Calculated results with some random noise added

According to approximate HSE06, B on a lattice site next to a Co interstitial in Si has a binding energy (positive if they attract) (B_Si(-1) + Co_i(+1) → B_Si–Co_i(0)) of 0.38 eV. At the approximate HSE06 level, Sn incorporated on the Hf sublattice next to Sr incorporated on the Hf sublattice in monoclinic HfO2 (remark: some electrons of Sn_Hf–Sr_Hf(-4) may be the host's own) shows a binding energy (positive if they attract) (Fermi level at the conduction band's bottom) of -0.77 eV.